{"formula": "Pb(001) on Si-ended La2SiO5(010) (X1 oxyorthosilicate structure)", "xc": "ML-r²SCAN+rVV10 with HSE06 band edges", "electron barrier [eV]": 2.26}
{"formula": "Rh (001) on top of monoclinic tungsten trioxide-type WO3 (001)", "xc": "ML-r²SCAN+rVV10 with HSE06 band edges", "electron barrier [eV]": 0.27}